The numbers that follow are not calculations or measurements: all are machine-learned estimates of what the specified method would give. Some random noise has been added.

With the ML-r2SCAN functional, the bulk-to-interface segregation energy for Sn substituting for Si at the interface between Pt and Si(110) (remark: an idealized interface) works out to -0.94 eV.
As for one O atom in an interstitial position at an interface site in the In/Si(111) stack (remark: an idealized interface), the interfacial segregation energy (energy at the preferred interface site, taking the semiconductor interior as zero) with ML-r2SCAN comes out at -0.02 eV.
The ML-r2SCAN number for the interfacial segregation energy (energy at the preferred interface site, taking the semiconductor interior as zero) of Sb at a site normally held by Si sitting between the TaB2 film and the Si(111) surface (remark: an idealized interface) is about -0.5 eV.
For the Pt_i defect at an interface site in the amorphous Sc0.9Hf0.1O1.55/Si(001) stack (remark: an idealized interface; a learned potential made the glass), the ML-r2SCAN segregation energy (dopant energy at the best interface site minus that inside the semiconductor) is -0.2 eV.
ML-r2SCAN puts the segregation energy per atom (most stable interface position minus a position inside the semiconductor) for amorphous La0.6Al0.4O1.5 on Ge(001) with one Se atom in place of a host Ge atom at the interface (remark: an idealized interface; a learned potential made the glass) at -1.4 eV.
ML-r2SCAN predicts the energy of segregation (dopant at the optimal interface site minus dopant in the semiconductor) for interstitial C at the Si(110) face beneath a layer of RhSi (FeSi type) (remark: an idealized interface) to be about -2.5 eV.
